Approximate values from a learned model for real and hypothetical materials

Bi₃Ca₅O (I4/mcm, tetragonal) | ML-r²SCAN+rVV10 | estimated bandgap 0.0 eV